Neural-network predictions for known or invented materials (not simulated directly).

With ML-DFT (r2SCAN), we obtain for the (10-1) facet of Cu2GaAlO4 (copper gallium aluminum oxide) (space group No. 12) (from the bulk band edges) an ionization energy of 4.9 eV.
Calculations on a substitutional La impurity at the Sr site (La_Sr) in Sr2Ge (strontium germanide) (space group No. 62) with ML-r²SCAN with HSE06 band edges (remark: further charges may be stable) yield a transition level above valence band (+1/0) of 0.8 eV.
Calculations on a Be40Zn7GeN32(010) slab (space group No. 44) with ML-DFT (r2SCAN) yield an ionization energy of 3.7 eV.
Calculations on amorphous germanium aluminum hafnium oxide (Al/(Ge+Al+Hf) = 0.32, Hf/(Ge+Al+Hf) = 0.1) with ML-r²SCAN+rVV10 (remark: a learned potential made the glass) yield a density of 4.4 g/cm³.
Calculations on the a-SiO2/a-HfO2 heterostructure with a ternary oxide interlayer of 75 cation% Pm and 25 cation% Ti with ML-DFT (r2SCAN) (remark: a learned potential made the glass; this method failed a lab check; the HfO2 is largely crystalline) yield a threshold shift of -0.41 V.
With an ML model of the study of a defect (r²SCAN, against HSE06's band edges, with one trapped carrier's self-interaction removed), we obtain for a substitutional F impurity at the O site (F_O) in AgBiW2O8 (silver bismuth tungsten oxide) (space group No. 12) (remark: further charges may be stable) a defect's formation energy in mid-gap, under the growth that favours it of 0.6 eV.
With ML-r²SCAN with HSE06 band edges, we obtain for a substitutional In impurity at the Zn site (In_Zn) in ZnO (zinc oxide) (space group No. 186) (growth conditions giving the lowest defect formation energy) (remark: further charges may be stable) a formation energy with Fermi level in mid gap of -0.7 eV.
With ML-r²SCAN+rVV10, we obtain for Si5Mo2P8Au5 (space group Cccm) a shear modulus of 54 GPa.
Calculations on amorphous SiO2/HfO2 with an oxide layer of Nd with ML-DFT (r2SCAN) (remark: a learned potential made the glass; this method failed a lab check; the HfO2 is largely crystalline) yield a threshold shift of -0.57 V.
With ML-DFT (r2SCAN), we obtain for ZrAg2In4 (space group Imm2) an energy of formation of -0.1 eV/atom.
Calculations on CaMnFeO4 (space group Pmma) with ML-r²SCAN+U yield a hole mass of 2.1 m_e.
Calculations on a Ti4BV8(10-10) slab (space group No. 166) with an ML model of the study of adsorption in HSE06 (starting from r²SCAN's structures) yield an adsorption energy of H by HSE06 of -1.2 eV.
Calculations on amorphous zirconium scandium lead lanthanum oxide (Sc/(Zr+Sc+Pb+La) = 0.29, Pb/(Zr+Sc+Pb+La) = 0.23, La/(Zr+Sc+Pb+La) = 0.15) with ML-r²SCAN with HSE06's shift (remark: a learned potential made the glass; this method failed a lab check) yield a predicted Tauc gap of 3.6 eV.
Calculations on K3BaNa3GeO5 (space group I4/mmm) with ML-r²SCAN, quasi-harmonic to first order yield a mean linear thermal expansion at 300 K by r2SCAN of 25 10⁻⁶/K.
Calculations on Mn6Nb8V4O27 (manganese niobium vanadium oxide) (space group No. 15) with ML-r²SCAN+U+rVV10 yield a bulk modulus of 171 GPa.
Calculations on the (103) facet of YMo2N5 (yttrium molybdenum nitride) (space group No. 123) with ML-DFT (r2SCAN) yield a work function of 4.5 eV.
Calculations on the monolayer TiS3/TaC(100) interface with ML-r²SCAN+rVV10 yield a unrelaxed work of separation of 1.0 J/m².
Calculations on the 3C-Ag(100)/rhombohedral Ga2O3(01-12) interface with ML-r²SCAN+rVV10 with HSE06 band edges (remark: this method failed a lab check) yield an electron barrier of 1.1 eV.
Calculations on BaMgSn3 (space group I4mm) with ML-DFT (r2SCAN) yield a phonon-limited resistivity at 300 K of 28 μΩ cm.
With ML-DFT (r2SCAN), we obtain for a neutral Cu-site vacancy (V_Cu) in Mn3CuO7 (manganese copper oxide) (space group No. 2) (Cu-rich chemical potentials) a defect formation energy of 3.5 eV.
Calculations on Nb2AlC on Ge(001) with ML-r²SCAN with HSE06 band edges (remark: this method failed a lab check) yield an electron barrier of 0.4 eV.
Calculations on tungsten dissolved at low concentration in fcc Cu with ML-DFT (r2SCAN) yield a heat of solution from its element of 2.6 eV.
With an ML model of a learned potential, we obtain for amorphous As85V15 oxide a density of 3.6 g/cm³.
With ML-r²SCAN with HSE06 band edges, we obtain for a film of Rh on AlN(000-1) (remark: this method failed a lab check) an electron barrier of 3.2 eV.
Calculations on the C–H antisite pair in C26H12N4S2 (space group No. 2) (charge: 0) with ML-DFT (r2SCAN) yield an energy to exchange two nearby atoms of 0.8 eV.
Calculations on Rb3Pt2S6 (rubidium platinum sulfide) (space group No. 148) with ML-DFT (r2SCAN) yield an energy of formation of -0.8 eV/atom.
With ML-r²SCAN+rVV10, we obtain for the TiB(101)/Cu3Au(111) interface (remark: this method failed a lab check) a work of separation of 3.2 J/m².
With ML-r²SCAN+rVV10, we obtain for the monolayer PbI2/Co(0001) interface a unrelaxed work of separation of 0.6 J/m².
Calculations on the Si/a-Al0.8Er0.2O1.5 interface with ML-r²SCAN with hybrid band edges (remark: a learned potential made the glass; this method failed a lab check; 4f levels left out) yield an electron barrier of 1.6 eV.
Calculations on SrMg4O5 (strontium magnesium oxide) (space group No. 65) with ML-DFT (r2SCAN) (remark: without LO-TO splitting) yield a top optical phonon of 648 cm-1.
Calculations on amorphous Al58Ca42 oxide with ML-r²SCAN with HSE06's shift (remark: a learned potential made the glass; this method failed a lab check) yield a predicted Tauc gap of 5.3 eV.
Calculations on intermetallic CsAg2 (space group No. 194) with ML-DFT (r2SCAN) yield a predicted band gap of 0.0 eV.